README: all listed values are machine-learned estimates of what the stated method would give and should not be cited as calculations or measurements. Some random noise has been added.

Within surrogate DFT-HSE06, the pairing energy (isolated defects minus complex) for neutral pair from neutral constituents for Zn-site As neighboring Te-site Sb (As_{Zn}–Sb_{Te}) in cubic ZnTe comes to about 2.3 eV.
Method: surrogate DFT-HSE06; property: binding energy (positive if they attract) (between neutral defects); structure: the zinc–fluorine complex (Zn_{Al}–F_{i}) in θ-aluminum oxide (C2/m, monoclinic); value: about 1.3 eV.
When Br on O's site next to Si on O's site in wurtzite BeO (P63mc) is treated with surrogate DFT-HSE06, the pairing energy for neutral defects (> 0 is attractive) is 4.07 eV.
The value we adopt for the surrogate DFT-HSE06 association energy for neutral pair from neutral constituents (> 0 is attractive) of Sb_{N}-Liᵢ in wurtzite GaN (P6₃mc, hexagonal) is 0.4 eV.
The pair binding energy (neutral defects, positive = bound) obtained with surrogate DFT-HSE06 for interstitial Ni next to interstitial Ru in 4H-SiC (P63mc) is 1.3 eV.
In this work, the binding energy (positive if they attract) (between neutral defects) for Se on N's site next to interstitial Na in h-BN (P63/mmc) at the surrogate DFT-HSE06 level is 0.42 eV.
Surrogate DFT-HSE06 | a defect pair in 1L MoS₂ with the boron adatom next to a single rhenium atom replacing Mo (remark: all defects neutral) | defect-pair binding energy | 1.6 eV
In surrogate DFT-HSE06, the E_bind (energy cost of separating the pair) for neutral pair from neutral constituents associated with a magnesium–lithium defect pair (Mg_Zn–Li_i) in ZnTe (F-43m) is 0.4 eV.
Next is a silver–titanium defect pair (Ag_Y–Tiᵢ) in cubic Y₂O₃ (Ia3̄), where surrogate DFT-HSE06 puts the pair binding energy for neutral defects (positive = bound) at 7.3 eV.
In the surrogate DFT-HSE06 description of the oxygen–strontium complex (O_N–Sr_Si) in beta-Si3N4, the binding energy of the complex for neutral defects (energy cost of separating the pair) is 5.8 eV.
In the surrogate DFT-HSE06 description of an added chromium atom on top of the layer paired with one carbon atom in place of a host S atom at nearest-neighbour distance in 1L WS₂, the binding energy (separated minus paired, all defects neutral) is 3.5 eV.
